At the ML-r²SCAN with HSE06's shift level, amorphous Hf-In-O (cation ratio Hf:In = 53:47) (remark: a learned potential made the glass; this method failed a lab check) shows an estimated Tauc gap of 3.68 eV. At the ML-r²SCAN+rVV10 level, Fm-3m SnTe(110) on R-3c InF3(0001) (remark: this method failed a lab check) shows a separation work of 0.62 J/m2.